formula  space group  functional  predicted least direct gap [eV]
WMo2Te4Po2  P-6m2  ML-hybrid DFT (HSE06)  0.87
As₂K₄O₇  C2/c  ML-r2SCANh  5.32
Zn8TeSe4S3  P3m1  ML-DFT (r2SCAN)  1.11
Rb2Nb2VCl7O5  P-1  ML-r2SCAN+U  2.03
AuN₄SiTa  Pnma  ML-hybrid DFT (HSE06)  1.89
AgNbSiS4  Pnma  ML-hybrid DFT (HSE06)  1.07
Ca₃N₆Si₂Sr₂  P-1  ML-DFT (r2SCAN)  2.67
CoS₃Ti  R-3  ML-r2SCAN+rVV10  0.45